| formula | space group | functional | mean electron mass [electron masses] |
|---|---|---|---|
| CsLiNpTe3 | Cmcm | ML-r2SCAN+rVV10 | 5.2 |